Estimates from a network trained on simulations for materials that may not exist (not simulated directly):

V₂O₂H₃ (space group P-1, #2) by ML-r2SCAN+U (remark: without LO-TO splitting) → maximum zone-center phonon frequency (no LO-TO splitting) 2234 1/cm